ML estimates for known or invented materials (not simulated directly)

ML-r2SCAN run on a-Al0.45B0.29Si0.14K0.12O1.45 (remark: a learned potential made the glass) finished: total dielectric constant (electronic + ionic) = 5.7
ML-r2SCAN run on amorphous Zn59Ca25Cu16 oxide (remark: a learned potential made the glass) finished: total dielectric constant (electronic + ionic) = 13
ML-r2SCAN run on a-Ta0.58Nb0.31Pb0.11O2.33 (remark: a learned potential made the glass) finished: total dielectric constant (electronic + ionic) = 21
ML-r2SCAN run on amorphous P30S70 (remark: a learned potential made the glass) finished: total dielectric constant (electronic + ionic) = 6.4
ML-r2SCAN run on amorphous Si58Co28B14 oxynitride with 41% N (remark: a learned potential made the glass) finished: total dielectric constant (electronic + ionic) = 7.2
ML-r2SCAN run on amorphous Co64P22K14 oxide (remark: a learned potential made the glass) finished: total dielectric constant (electronic + ionic) = 9
ML-r2SCAN run on a-SnInZnOx (Sn:In:Zn = 72:22:6) (remark: a learned potential made the glass) finished: total dielectric constant (electronic + ionic) = 15
ML-r2SCAN run on a-Si0.74Ca0.26O1.74 (remark: a learned potential made the glass) finished: total dielectric constant (electronic + ionic) = 6.2